According to ML-DFT-r2SCAN, BaCa10Zn2 (Fmmm) has a Q_LSP (−ε′/ε″) at 633 nm of 1.85.